Values estimated by a neural network (not first-principles results)

[ML-r2SCAN] monoclinic Sr2Ta2O7 [P2_1], (Sr_Ta + Ta_Sr) defect complex, charge: 0: formation energy of a close antisite pair = 4.01 eV
[ML-r2SCAN] tetragonal Sc2Rh3Pb2 [P4/mmm], (Sc_Pb + Pb_Sc) defect complex, charge: 0: formation energy of a close antisite pair = 1.09 eV
[ML-r2SCAN] FeIn5 [P3m1], Fe and In on each other's sites, charge: 0: formation energy of a close antisite pair = 0.81 eV
[ML-r2SCAN] CaMg4P2 [P42/mnm], Ca and Mg on each other's sites, charge: 0: formation energy of a close antisite pair = 1.08 eV
[ML-r2SCAN+U] MgMoF6 [R-3], Mg and Mo on each other's sites, charge: 0: formation energy of a close antisite pair = 2.04 eV
[ML-r2SCAN] Li2Ta8AlN11 [P3], Al and Ta on each other's sites, charge: 0: formation energy of a close antisite pair = 1.08 eV
[ML-r2SCAN] tetragonal La4TaAl6Si7 [I4/mmm], (Ta_Al + Al_Ta) defect complex, charge: 0: formation energy of a close antisite pair = 1.43 eV
[ML-r2SCAN+rVV10] Hf2Ti4GaN2 [Pmmm], Ga and Ti on each other's sites, charge: 0: formation energy of a close antisite pair = 2.80 eV